Predictions of a model fitted to DFT for materials that may not exist

| crystal | symmetry | case | method | remark | VBM depth below vacuum [eV] |
|---|---|---|---|---|---|
| La3InFe2O9 | P21/m | (012) surface | ML-r2SCAN+U | - | 5.48 |
| monoclinic Rb3 Se2 Ta1 Te2 | P2_1/m | (11-2) face | ML-r2SCAN+rVV10 | - | 4.45 |
| tetragonal Co1 F4 Rb2 | I4/mmm | (001) face | ML-r2SCAN | - | 3.04 |
| triclinic Ge1 Li1 Se4 Sr1 W1 | P-1 | (100) face | ML-r2SCAN+rVV10 | - | 4.44 |
| trigonal Mg1 O6 Se1 Te1 | P312 | (11-20) face | ML-r2SCAN+rVV10 | - | 7.20 |
| Ra3MoO6 | P21/c | (112) surface | ML-r2SCAN | - | 4.64 |
| monoclinic F5 O1 Sc1 Si1 | P2_1 | (103) face | ML-r2SCAN | - | 9.01 |
| monoclinic Br6 Ca5 Po2 | C2/m | (20-1) face | ML-r2SCAN+rVV10 | - | 5.35 |
| monoclinic Al2 Na2 S1 Se3 | C2 | (42-1) face | ML-r2SCAN | - | 5.52 |
| hexagonal Bi1 Ho1 O3 | P6_3/m | (10-11) face | ML-r2SCAN | 4f levels left out | 5.07 |
| KScO2 | I-42d | (211) surface | ML-r2SCAN | - | 3.63 |
| Ag2HgSI2 | Cmc21 | (100) surface | ML-r2SCAN+rVV10 | - | 5.99 |